non-crystalline ZnGeSe (atomic ratio Zn:Ge:Se = 9:20:71); ML-r2SCAN with HSE06's shift (remark: a learned potential made the glass; this method failed a lab check); estimated Tauc bandgap E_g 1.67 eV